Estimated by a model fitted to DFT

When the orthorhombic BaCu4S3(011)/tetragonal Ga2AsP(100) [zincblende (110)] interface is calculated with estimated r²SCAN+rVV10, the work of separation (WoS) is 1.07 J/m2. When the cubic PtIn2(111)/tetragonal TaRu(111) interface is calculated with estimated r²SCAN+rVV10, the work of separation (WoS) is 3.83 J/m2.